ML-r2SCAN meta-GGA gives orthorhombic Y₂V₃Sn (space group Pmm2, no. 25) a shear modulus of elasticity of 39 GPa.